GaSb/InxAl1−xAs (x = 0.1875) interface, pseudomorphic on InAs0.75P0.25(001) by ML-HSE06 with spin–orbit coupling (remark: this method failed a lab check) -> electron barrier from the first layer into the second -0.1 eV
AlAs1−xSbx (x = 0.6875)/InxAl1−xAs (x = 0.3125) interface, pseudomorphic on InP(001) by ML-HSE06 with spin–orbit coupling (remark: this method failed a lab check) -> electron barrier from the first layer into the second -0.1 eV